Machine-learning estimates, not calculations

Pnnm Zr2Se(100) on Fm-3m Rh(111) / ML-predicted r2SCAN+rVV10 / work of separation: 3.2 J/m²
TaSi2(10-10) (P6422)/NaHoS2(10-14) (R-3m) junction / ML-predicted r2SCAN+rVV10 (remark: this method failed a lab check: work of separation) / work of separation: 1.3 J/m²